Estimated by a model fitted to DFT

α-quartz SiO2, Ge on Si's site next to Te on O's site
functional: ML-HSE06
remark: shallow levels aren't counted
transition level above valence band (+1/0): 1.96 eV

c-In2O3, Ti-on-In substitution immediately neighbouring interstitial Cr
functional: estimated HSE06
remark: shallow levels aren't counted
+3/+2 charge-state transition energy above the VBM: 1.89 eV

rhombohedral LaAlO3 (R-3c), C on O's site next to Zn on La's site
functional: ML-HSE06
remark: shallow levels aren't counted
ε(+1/-1) referenced to the valence band edge: 3.16 eV

zinc-blende GaAs, Hf_Ga-Se_As complex
functional: surrogate HSE06
remark: shallow levels aren't counted
transition level above valence band (+2/0): 1.11 eV